Estimated by a model fitted to DFT

According to surrogate HSE06, the hafnium vacancy paired with a potassium-for-hafnium substitution in monoclinic hafnium dioxide has a pairing energy (energy cost of separating the pair) for (K_Hf–V_Hf)³⁻ formed from K_Hf³⁻ + V_Hf⁰ of 2.06 eV. At the ML-predicted HSE06 level, Fe on Ga's site next to Ni on Ga's site in β-Ga2O3 [C2/m] shows a pairing energy (energy cost of separating the pair) for (Fe_Ga–Ni_Ga)⁰ formed from Fe_Ga⁰ + Ni_Ga⁰ of 0.14 eV. At the surrogate HSE06 level, hydrogen in an interstitial position paired with copper in an interstitial position in fluorite cerium(IV) oxide (remark: shallow levels aren't counted) shows a charge-state transition level (2+/3+) referenced to the VBM of 1.61 eV. At the ML-predicted HSE06 level, nitrogen in an interstitial position paired with a silicon substitutional in germanium (remark: shallow levels aren't counted) shows a charge-state transition level (-/0) referenced to the VBM of 0.49 eV. According to surrogate HSE06, nitrogen in an interstitial position paired with a phosphorus-for-oxygen substitution in hexagonal lanthanum(III) oxide (remark: shallow levels aren't counted) has a charge-state transition level (4+/6+) referenced to the VBM of 1.64 eV. According to ML-estimated HSE06, a phosphorus-for-carbon substitution paired with a beryllium-for-silicon substitution in 3C-carborundum (remark: shallow levels aren't counted) has a charge-state transition level (-/0) referenced to the VBM of 0.78 eV. At the surrogate HSE06 level, C on O's site next to interstitial F in rutile SnO2 [P42/mnm] shows a pairing energy (energy cost of separating the pair) for neutral defects of 2.98 eV. According to surrogate HSE06, the nitrogen vacancy paired with a lithium-for-boron substitution in h-boron nitride [P63/mmc] has a pairing energy (energy cost of separating the pair) for EF at midgap of 5.33 eV. According to surrogate HSE06, nickel in an interstitial position paired with a vanadium substitutional in elemental silicon (remark: shallow levels aren't counted) has a charge-state transition level (-/0) referenced to the VBM of 1.03 eV. At the ML-estimated HSE06 level, a sulfur-for-fluorine substitution paired with a chlorine-for-fluorine substitution in fluorite calcium difluoride shows a pairing energy (energy cost of separating the pair) for (Cl_F–S_F)⁴⁺ formed from Cl_F⁺ + S_F³⁺ of 0.88 eV. According to surrogate HSE06, an yttrium-for-aluminum substitution paired with a potassium-for-aluminum substitution in alpha-aluminium oxide has a pairing energy (energy cost of separating the pair) for neutral defects of 0.58 eV. According to estimated HSE06, C on O's site next to In on Zr's site in monoclinic ZrO2 [P21/c] has a pairing energy (energy cost of separating the pair) for (C_O–In_Zr)²⁺ formed from C_O³⁺ + In_Zr⁻ of 1.18 eV. According to ML-estimated HSE06, ruthenium interstitial migration in indium monophosphide (3+ charge state) has a migration barrier of 1.6 eV. At the surrogate HSE06 level, carbon interstitial migration in α-quartz germanium oxide (2+ charge state) shows a migration barrier of 1.32 eV. At the ML-estimated HSE06 level, oxygen in an interstitial position paired with a lutetium-for-silicon substitution in beta-trisilicon tetranitride [P63/m] (remark: shallow levels aren't counted) shows a charge-state transition level (0/+) referenced to the VBM of 0.29 eV. According to ML-predicted HSE06, a magnesium-for-zirconium substitution paired with a fluorine-for-oxygen substitution in ordered Hf0.5Zr0.5O2 [Pc] (atomically ordered alloy) (remark: shallow levels aren't counted) has a charge-state transition level (3-/-) referenced to the VBM of 5.56 eV.